## Ca2(HF)3(AsF6)(BF4)2F in P63/mmc
ML-r²SCAN results
predicted aV (lowest direct gap): -0.54 eV

## tetragonal CaMg₁₄O₁₆V in P4/mmm
ML-r2SCAN+U results
predicted aV (lowest direct gap): -6.32 eV

## monoclinic BiCrGeO₅ in P2₁/c
ML-r2SCAN+U results
predicted aV (lowest direct gap): -1.04 eV

## tetragonal BiNbO₆Sr₂ in P4mm
ML-r²SCAN results
predicted aV (lowest direct gap): 4.13 eV

## TiVF6 in Fm-3m
ML-r2SCAN+U results
predicted aV (lowest direct gap): 2.17 eV

## triclinic Ba₂HO₅P in P1̄
ML-r²SCAN results
predicted aV (lowest direct gap): -4.41 eV

## NaAlSi7Ge in P3m1
ML-r²SCAN results
predicted aV (lowest direct gap): 0.84 eV

## Sr3CeRu2O9 in P3
ML-r²SCAN results
predicted aV (lowest direct gap): 0.16 eV